Estimates, from a fitted model

For each compound: ML-estimated high-frequency dielectric constant; ML-estimated volume per atom [Å³/atom]; ML-estimated thermal conductivity [W/(cm K)]; ML-estimated Debye θ [kelvins]
TeSn0.68Pb0.32 is 43 32 0.0197 191
CeFe₄N₁₂ is 11 10.9 0.127 536
Cd₂Si is 17 22 0.074 273
Ca₃AsSb₀.₀₆N₀.₉₄ is 7.5 22 0.0298 432
GeSeS (P2₁/c, monoclinic) is 5.6 27 0.0315 182
Nd₂Y₃Sc₃NiO₁₃ is 4.3 12.4 0.0203 526
Al₀.₆₄In₀.₁₃B₀.₀₉₂Ga₀.₁₃₈N is 4.5 10.8 0.072 728
AgS₂₇Si₃TaV₁₂ is 11 17.8 0.0161 361
Ca₂Zn₉O₁₄ is 3.7 12.3 0.059 410
Al₀.₉In₀.₁N is 4.3 10.9 0.189 820
KSmSe2 is 5.1 30 0.0255 230
K₂SrCd₂Hg₂Sb₄ is 13 31 0.0065 149
antimony monoiodide (SbI) is 11 38 0.0092 125
Bi₀.₂₁Sb₁.₇₉Te₃ is 47 32 0.0117 165
Rb₂CoSe₂ is 3.8 32 0.0118 158
CsFeW₂O₈ is 3.5 18.0 0.0225 244